BiB$_3$O$_6$ (BIBO) (space group C2, no. 5); ML-r2SCAN; conduction-band effective mass 0.91 m₀
Pm$\bar{3}$m TbHg(100) deposited on Pmc2$_1$ AlInN$_2$(100) [wurtzite (11-20)]; ML-r2SCAN+rVV10 with HSE06 band edges (remark: this method failed a lab check; 4f levels left out); n-type Schottky barrier height 0.58 eV